{"formula": "CaScMgIn", "sg": "No. 166", "case": "neutral Mg-site vacancy (V_Mg), Mg-rich regime", "xc": "ML-DFT (r2SCAN)", "formation energy E_f [eV]": 0.7}